Learned estimates of DFT results for materials that may not exist (not calculations).

ML-r2SCAN+rVV10 run on CrGeNa2Pt2Te10 in C2 finished: estimated band gap = 0.00 eV
ML-hybrid DFT (HSE06) run on Al3GeTa4Ti3Zr in P-4m2 finished: estimated band gap = 0.00 eV